Estimates, from a fitted model

Table. ML-estimated enthalpy of formation [eV/atom].
SrFAg1.1Bi0.9S3, -1.3
Ni2MnO, -0.8
CaGa4Al8, -0.15
InClO, -1.7
CaH8I2O4, -1.2
K1.6Cs0.4H0.94, -0.14
C6BrClF4, -0.59
LuOF (space group R-3m), -4.2